Machine-learning estimates, not calculations

Compound, Method, Remark, Work of separation [J/m2]
cubic YB6(111) on a cubic DyH2(111) substrate, ML-predicted r2SCAN+rVV10, -, 1.7
delafossite CuCrO2(1-102) on a rock-salt MgO(100) substrate, ML-predicted r2SCAN+rVV10, -, 1.65
orthorhombic BaSiO3(001) on a trigonal BaSb2O6(11-20) substrate, ML-predicted r2SCAN+rVV10, -, 0.77
I4/mmm TiAl3(001) on R-3 TiNb3O6(10-11), ML-predicted r2SCAN+rVV10, this method failed a lab check: work of separation, 1.93